Surrogate-model predictions

Compound  Functional  Remark  Work of separation [J/m²]
NiMnSb(111) grown on Sc5Ge3(0001)  ML-r2SCAN+rVV10  -  2.65
AuSn4(001) grown on HfB2(0001)  ML-r2SCAN+rVV10  -  3.25
Os(0001) on LaPO4(001) (monazite structure)  ML-r2SCAN+rVV10  this method failed a lab check: a work of adhesion's change between two substrates  1.01
CrSb(0001) grown on SiO2(001) (I-42d)  ML-r2SCAN+rVV10  this method failed a lab check: work of separation  1.92
Pm-3m RuAl(111) on P63/mmc Tb(0001)  ML-r2SCAN+rVV10  -  4.45
MgAg(110) grown on Ra(110)  ML-r2SCAN+rVV10  -  1.14
MgAl2O4(110) grown on TlBr(110)  ML-r2SCAN+rVV10  -  0.67
MgO2H2(0001) grown on RbYS2(11-20)  ML-r2SCAN+rVV10  -  0.5
Pd(111) grown on Li3P(10-10)  ML-r2SCAN+rVV10  this method failed a lab check: work of separation  1.92
Hf(10-10) grown on YGe(001)  ML-r2SCAN+rVV10  -  2.42
Cr(100) grown on TiO2(100) (P4_2/mnm)  ML-r2SCAN+rVV10  this method failed a lab check: work of separation  1.76
YH2(111) grown on Mo2C(101)  ML-r2SCAN+rVV10  -  2.73
Zr5Te6(10-11) grown on BaMgF4(010)  ML-r2SCAN+rVV10  this method failed a lab check: work of separation  0.36
Ho(10-10) grown on Cr2AlC(0001)  ML-r2SCAN+rVV10  -  3.68
LuN(100) grown on Bi12GeO20(100)  ML-r2SCAN+rVV10  -  1.25
Pm-3m Sr3SnO(100) on Pm-3m SrTl(100)  ML-r2SCAN+rVV10  -  1.23
ZrTe(10-10) grown on In(001)  ML-r2SCAN+rVV10  -  0.53
R-3m RbLuO2(10-14) on Fm-3m GeTe(111)  ML-r2SCAN+rVV10  -  0.8
I4/mcm Mo5Ge3(101) on I4/mmm Pa(101)  ML-r2SCAN+rVV10  -  4.1
P63/mmc Nb2GaC(0001) on P63/mmc LaSeF(10-12)  ML-r2SCAN+rVV10  this method failed a lab check: work of separation  2
Li3N(11-20) grown on TbN(100)  ML-r2SCAN+rVV10  -  1.45
Ir(110) grown on Pd2Ge(10-10)  ML-r2SCAN+rVV10  -  4.07
Ta2GaC(0001) grown on CdP2(100)  ML-r2SCAN+rVV10  this method failed a lab check: work of separation  2.46
hexagonal Co(10-10) grown on Pt(100)  ML-r2SCAN+rVV10  -  4.31
RuSb2(010) grown on Lu2SiO5(10-1)  ML-r2SCAN+rVV10  -  0.63
Co2MnSi(110) grown on V3Ge(110)  ML-r2SCAN+rVV10  -  4.72
tetragonal YSi2(001) grown on NdGa2(10-11)  ML-r2SCAN+rVV10  -  1.96
RbAu(110) grown on Ba3MgNb2O9(10-12)  ML-r2SCAN+rVV10  -  0.78
TaSb2(001) grown on GaS(0001)  ML-r2SCAN+rVV10  this method failed a lab check: work of separation  0.78
β-Co(110) grown on TeO2(101)  ML-r2SCAN+rVV10  this method failed a lab check: work of separation  1.51
Fe3Al2Si4(010) grown on MgAg(100)  ML-r2SCAN+rVV10  -  2.37
Nb3Sn(100) grown on MoGe2(101)  ML-r2SCAN+rVV10  -  3.68